Sc6Hf (Pm-3m)
functional: ML-r²SCAN
estimated Eg^SOC: 0.00 eV